Estimated by a model fitted to DFT

Compound  Space group  Case  Functional  Remark  Result
β-Ga2O3  -  Cl substituting for O adjacent to C substituting for Ga  ML-predicted HSE06  shallow levels aren't counted  position of the +2/0 level above the VBM 3.89 eV
wurtzite GaN  P63mc  vacancy of N next to interstitial vanadium (V, which isn't a vacancy)  surrogate HSE06  shallow levels aren't counted  (+2/+1) CTL above the VBM 2.01 eV
zinc-blende BAs  -  Nb_B-O_As complex  ML-estimated HSE06  shallow levels aren't counted  position of the +1/0 level above the VBM 1.08 eV
HfZrO4  Pc  nearest-neighbor pair of P at an O site and K at a Hf site, an ordered alloy  ML-predicted HSE06  shallow levels aren't counted  ε(+2/0) referenced to the valence band edge 2.65 eV
wurtzite AlN  -  Sr on Al's site next to interstitial Fe  ML-estimated HSE06  shallow levels aren't counted  +2/+1 level, VBM-referenced 1.04 eV
4H-SiC  -  single Be interstitial immediately neighbouring substitutional F on the C site  surrogate HSE06  shallow levels aren't counted  +3/+2 thermodynamic level (from VBM) 1.18 eV
β-Si3N4  P63/m  Lu on the Si site paired with Lu substituting for Si  surrogate HSE06  shallow levels aren't counted  transition level above valence band (+1/0) 0.33 eV
zinc-blende GaP  F-43m  nearest-neighbor pair of the P vacancy and a Mn_Ga substitution  ML-predicted HSE06  shallow levels aren't counted  E(+2/+1) − E_VBM 0.23 eV